A fitted model's guesses for possibly hypothetical materials.

ML-r²SCAN with HSE06 band edges run on barium indium niobate in P2₁/c, substitutional chromium on the niobium site (remark: further charges may be stable) finished: acceptor level (−1/0) above Ev = 1.90 eV
ML-DFT-r2SCAN run on Nb13O16 in P-1 finished: predicted bandgap = 0.00 eV